Q: What does ML-r2SCAN meta-GGA give for rhombohedral IrFe15Ti8 in R-3m?
A: The enthalpy of formation is -0.22 eV per atom.